According to ML-DFT-r2SCAN, BaSc<sub>2</sub>CrIn<sub>2</sub>ClO<sub>12</sub> (P312) has a valence-band hole effective mass of 8.1 mₑ.
At the ML-r2SCAN+rVV10 level, a (121)-oriented HgIn<sub>2</sub>O<sub>2</sub>IBr<sub>2</sub> surface (P-1) (from the bulk band edges) shows a valence band maximum below the vacuum level of 6.37 eV.
At the ML-r2SCAN+U level, a neutral missing tellurium atom in Sr₂CuTeO₆ (P2₁/c) (Te-rich regime) shows an E<sub>f</sub> of 9.28 eV.
At the ML-DFT-r2SCAN level, a stack with a mixed oxide of indium (50%) and strontium (50%) between amorphous SiO<sub>2</sub> and amorphous HfO<sub>2</sub> (remark: a learned potential made the glass; this method failed a lab check; the HfO2 is largely crystalline) shows a shift in threshold voltage of -0.776 V.